Estimates from a network trained on simulations for possibly hypothetical materials (not calculations)

When a (001)-oriented Ru2Sn2CuTl2Y2 surface (space group #10) is calculated with ML-DFT-r2SCAN, the surface energy is 0.6 J m⁻².
We ran ML-DFT-r2SCAN on a (103)-oriented CuMn2Hf surface (space group #129) and found that its surface energy is 1.9 J m⁻².
We ran ML-DFT-r2SCAN on a (201)-oriented VTaB surface (space group #51) and found that its surface energy is 3.5 J m⁻².
When a (10-11)-oriented NSc surface (space group #191) is calculated with ML-DFT-r2SCAN, the surface energy is 1.8 J m⁻².